Estimates, from a fitted model

# ML-estimated E_g [electron volts]; ML-estimated enthalpy of formation ΔH_f [eV/atom]
Al2SrS4 (Fddd, #70): 4.93 -1.7
NaIn3K2Se6 (C2/c, #15): 2.44 -1.0
KYMgGeS4: 2.62 -1.6
KAg2Sb0.92Se0.08S3: 2.09 -0.52
SrGeB2O6: 5.86 -2.7
K2S0.8O0.2: 2.24 -1.3
Fe4MgSr2GeO11: 2.30 -2.3
Ca0.65Mn0.35ZrN2: 1.63 -1.6
Br0.85Cl0.15I: 1.59 -0.12
Li6Zr0.5Ti1.5O7: 4.19 -2.8
LiZn2B2.91Co0.09O7: 3.97 -2.4
BiAg3Se3: 1.16 -0.20
InNaSi3Se8: 2.51 -0.69
AlKTe3O8: 4.13 -1.7
NdCsGeS4: 3.29 -1.5
KLuTe2: 2.49 -1.5
In0.08Ga0.92N: 2.97 -0.66
Ba1.6Cd0.4SnTe2Se2: 1.29 -1.2
Bi1.95Cr0.05Se3 (R-3m): 0.35 -0.30
Al2CdLi6P6Si: 2.31 -0.71
Tb1.85Sm0.15CuTe2S2O14: 3.17 -2.1
Rb2Sr2Ge3Bi4O15: 3.32 -1.9
As0.27P0.73: 0.18 -0.03
Sr3Ge0.9Sn0.1Sb2Se8: 1.08 -1.1